Machine-learning estimates, not calculations

crystal & symmetry & system & method & remark & result \\
\hline
wurtzite GaN & - & complex of an yttrium-for-gallium substitution and interstitial nickel & surrogate DFT-HSE06 & - & association energy (positive means attraction) for Y_Ga× + Niᵢ• ⇌ (Y_Ga-Niᵢ)• 0.2 eV \\
TiSi2 & Fddd & Ba migration by the vacancy mechanism, C54, on Si's site, paired with a vacancy of Si & estimated DFT-r2SCAN & - & migration barrier 1.89 eV \\
monoclinic O₂Zr & - & complex of an oxygen-site vacancy and interstitial iron & ML-estimated DFT-HSE06 & - & association energy (positive means attraction) for V_O′ + Feᵢ× ⇌ (V_O-Feᵢ)′ 1.12 eV \\
HfO2 & Pca21 & Mo on Hf's site next to a vacancy of O & ML-estimated DFT-HSE06 & shallow levels aren't counted & trap level E_t − E_v (4−/6−) 5.89 eV \\
cubic O₃Sc₂ & - & complex of interstitial lithium and interstitial manganese & ML-DFT-HSE06 & - & association energy (positive means attraction) for neutral defects 1.05 eV \\
BeO & P6₃mc, #186 & interstitial tantalum (Taᵢ) diffusion, wurtzite, charge state +5 & surrogate DFT-r2SCAN & - & migration barrier 3.43 eV \\
HfO₄Si & I4₁/amd, #141 & complex of a fluorine-for-oxygen substitution and a tin-for-hafnium substitution & surrogate DFT-HSE06 & - & association energy (positive means attraction) for F_O• + Sn_Hf′′ ⇌ (F_O-Sn_Hf)′ 1.75 eV \\
β-Ga₂O₃ & C2/m, #12 & complex of a silver-for-gallium substitution and a magnesium-for-gallium substitution & ML-predicted DFT-HSE06 & - & association energy (positive means attraction) for Ag_Ga× + Mg_Ga× ⇌ (Ag_Ga-Mg_Ga)× 0.51 eV \\
4H-CSi & P6₃mc, #186 & complex of the carbon self-interstitial and interstitial lithium & ML-DFT-HSE06 & - & association energy (positive means attraction) for Cᵢ× + Liᵢ• ⇌ (Cᵢ-Liᵢ)• 1.03 eV \\
bixbyite O₃Y₂ & - & complex of a potassium-for-yttrium substitution and interstitial sodium & surrogate DFT-HSE06 & - & association energy (positive means attraction) for neutral defects 4.72 eV \\
alpha-quartz GeO₂ & P3₁21, #152 & complex of interstitial potassium and interstitial nickel & surrogate DFT-HSE06 & shallow levels aren't counted & trap level E_t − E_v (3+/2+) 1.68 eV \\
Al2O3 & R-3c & Sr migration by the vacancy mechanism, corundum, on Al's site, paired with a vacancy of Al, charge -4 & ML-estimated DFT-HSE06 & - & migration barrier 2.71 eV \\